Estimated by a model fitted to DFT

Crystal	Symmetry	Case	Method	Binding energy (positive if they attract) (Lu_Hf(-1) + O_i(+2) → Lu_Hf–O_i(+1)) [eV]
polar orthorhombic HfO2	Pca21	Lu replacing a Hf atom paired with an extra, interstitial O atom	ML-estimated HSE06	0.72